Surrogate-model predictions for known or invented materials.

Si2PdTe4 in Fd-3m
functional: ML-DFT (r2SCAN)
predicted band gap: 0.00 eV

LiNi6O7 in R-3
functional: ML-DFT (r2SCAN)
predicted band gap: 0.00 eV